Estimates, from a fitted model

# ML-estimated hardness [HV]; ML-estimated modulus of compression [GPa]
Tb3Zn0.5Sn0.9Si0.1S7 = 436 67
KIn$_3$ intermetallic = 120 26.1
NiZn$_2$ intermetallic = 409 118
silver cerium germanide Ag$_4$Ce$_3$Ge$_4$ = 363 83
chromium manganese boride CrMnB$_4$ = 1947 207
B$_3$Co$_7$ = 1179 251
Cr$_2$Si$_2$Sc$_{0.05}$Nd$_{0.95}$ = 667 104
HoAl4 = 362 79
CeAsRh$_3$ = 485 150
Ho$_2$Pt$_{17}$ intermetallic = 215 233
zirconium nickel gallium antimonide Zr$_2$Ni$_2$GaSb = 733 128
Hg3N2Cl2 = 88 42.7
rhombohedral SnPt$_5$ intermetallic (R3) = 272 234
SrAsS$_3$ = 153 32.5
YTaNbVFeC5 = 1898 241
iridium silicide IrSi$_2$ = 960 203
nickel yttrium rhodium silicide NiYRhSi$_3$ = 1017 150
zirconium tantalum boride Zr$_{0.66}$Ta$_{0.34}$B$_2$ = 2258 253
K2SnAs2Se9 = 89 17.2
erbium silicide Er$_5$Si$_3$ = 569 79
hafnium hydride Hf$_2$H$_3$ = 609 138
barium ytterbium copper selenide BaYbCuSe$_3$ = 215 48.5
GeRh$_3$ = 509 240
PtSb$_{0.228}$P$_{0.342}$Bi$_{1.35}$ = 537 128